Compound  Space group  System  Method  Remark  Result
Se-Ge-Sb glass (34 at.% Ge and 20 at.% Sb, balance Se)  -  -  ML-r²SCAN+rVV10  a learned potential made the glass  Young's modulus (Y) 27.8 GPa
tungsten zirconium phosphorus oxide glass (Zr/(W+Zr+P) = 0.2, P/(W+Zr+P) = 0.2)  -  -  ML-r²SCAN  a learned potential made the glass  total dielectric constant (electronic + ionic) 9.8
Sn4SeSbTe2  P2/m  -  ML-r²SCAN+rVV10  -  enthalpy of formation -0.22 eV atom⁻¹
rubidium platinum oxide Rb2PtO2  P-1  (011) slab  ML-r²SCAN+rVV10  -  surface formation energy 0.40 J/m^2